Rough figures, taken from calculations and perturbed at random.

Note on an amorphous Ti0.50(Si,Ge)0.50 contact to Si0.5Ge0.5 (sample 3) with one Ge atom in the film (site 3, coordinated to 5 Ti and 2 Ge) replaced by P: electron injection barrier shift with approximate HSE06+SOC is 0.27 eV.
Method: approximate HSE06; property: barrier to migration in the [0 0 1] direction; structure: interstitial argon diffusion in β-Si3N4 (P6_3/m, net charge 0); value: about 0.5 eV.
System: the (La_Zr–F_O) defect complex in monoclinic ZrO2 (P2_1/c) (remark: the host may rearrange around F_O–La_Zr(+2)); functional: approximate HSE06; Ec − ε(+2/+1): 5.10 eV.
With the approximate HSE06 functional, the pair binding energy (EF at midgap, positive if bound) for Be on Ga's site next to a vacancy of As in CuAu-I ordered InGaAs2 (P-4m2, an ordered alloy) works out to about 0.5 eV.
Within the approximate r²SCAN (VASP, relaxed, k points: 4) approximation, the electron injection barrier shift for the P dopant occupying Si site 1 in plane 2 of an amorphous Ti0.50Si0.50 contact to Si (1 Ti and 4 Si nearest neighbors, sample 7) takes the value -0.26 eV.
With exchange and correlation described by approximate HSE06, the pair binding energy (neutral defects, positive if bound) for the (B_Si–B_Si) defect complex in 4H-SiC is about 1.37 eV.
For BiOBr on MoTe2, the approximate r²SCAN+rVV10 with HSE06 band edges barrier height for electrons going from the bottom layer to the top layer is about -1.45 eV.
Approximate HSE06 pair binding energy (neutral defects, positive if bound) for the (V_Ga–Zn_Ga) defect complex in GaSb (remark: the host may rearrange around Zn_Ga–v_Ga(0)): about 0.1 eV.
When the Sb dopant occupying Si site 1 in layer 5 of an amorphous Ti0.50(Si,Ge)0.50 contact to Si0.5Ge0.5 (2 Ge and 2 Si nearest neighbors, sample 2) is treated with approximate r²SCAN (Ansatz, unrelaxed, spin orbit: False), the electron injection barrier shift is -0.67 eV.
For the electron injection barrier shift of the boron dopant replacing germanium at site 3 of atomic plane 4 (coordinated by 3 Ge and 1 Si) at the interface between Si0.5Ge0.5 and amorphous Ti0.33(Si,Ge)0.67, sample 2, approximate HSE06+SOC yields 0.8 eV.
Approximate r²SCAN with hybrid band edges | amorphous Al0.7Ga0.3O1.5/1L-WSe2 (remark: a learned potential made the glass; this method failed its lab check) | electron injection barrier | 0.11 eV
The ε(+1/−1) − Ev obtained with approximate HSE06 for As on C's site next to Ge on C's site in C (Fd-3m) (remark: As_C–Ge_C(-1) has rearranged away from the named sites; the host may rearrange around As_C–Ge_C(-1)) is 4.47 eV.
